# A fitted model's guesses (not calculations)

Calculations on the (11$\bar{2}$6) surface plane of CaSrTl$_{2}$Br$_{6}$ (space group R3, No. 146) (from the bulk band edges) with ML-r²SCAN+rVV10 yield an ionization energy of 6.82 eV. Calculations on BaSeS$_{4}$ (space group P2$_{1}$/c, No. 14) with ML-DFT-r2SCAN yield an effective hole mass of 1.59 m0.